C13H10INO4 in P-1, neutral oxygen monovacancy (V_O), O-rich regime / ML-r2SCAN meta-GGA / defect formation energy: 1.78 eV
Na4CBi2O7·2H2O in P-4, neutral sodium monovacancy (V_Na), Na-rich regime / ML-r²SCAN+rVV10 / defect formation energy: 4.09 eV
Cd3Hg2Ge6Se20 in I41cd, neutral germanium monovacancy (V_Ge), Ge-rich regime / ML-r2SCAN meta-GGA / defect formation energy: 1.88 eV
La3Ga5O12 in Ia-3d, neutral gallium monovacancy (V_Ga), Ga-rich regime / ML-r2SCAN meta-GGA / defect formation energy: 8.74 eV
SiCu2Pd in P4/mmm, neutral silicon monovacancy (V_Si), Si-rich regime / ML-DFT (PBEsol) / defect formation energy: 0.34 eV
Cu4ZrSe4 in P-43m, neutral Cu vacancy, Cu-rich / ML-r²SCAN+rVV10 / defect formation energy: 0.20 eV
Ni14GeAs in P4/mmm, neutral Ni vacancy, Ni-rich / ML-r2SCAN meta-GGA / defect formation energy: 0.68 eV
Bi3SbSe6 in R-3m, neutral selenium monovacancy (V_Se), Se-rich regime / ML-r²SCAN+rVV10 / defect formation energy: 1.79 eV
Ga5Ir4 in I4/mmm, neutral Ga vacancy, Ga-rich / ML-r2SCAN meta-GGA / defect formation energy: 0.66 eV
Ra2Al2(B2O5)(BO3)2 in P-1, neutral boron monovacancy (V_B), B-rich regime / ML-r2SCAN meta-GGA / defect formation energy: 9.44 eV
C7H16ClNO4 in P21, neutral oxygen monovacancy (V_O), O-rich regime / ML-r2SCAN meta-GGA / defect formation energy: 2.74 eV
Sr8Ir8O23 in I4mm, neutral oxygen monovacancy (V_O), O-rich regime / ML-r²SCAN+U / defect formation energy: 2.52 eV